# Predictions of a model fitted to DFT for materials that may not exist (not first-principles results)

ML-r²SCAN predicts that LaYGaSiPd4 in #12 has a bulk resistivity × electron mean free path of 17 ×10⁻¹⁶ Ω m².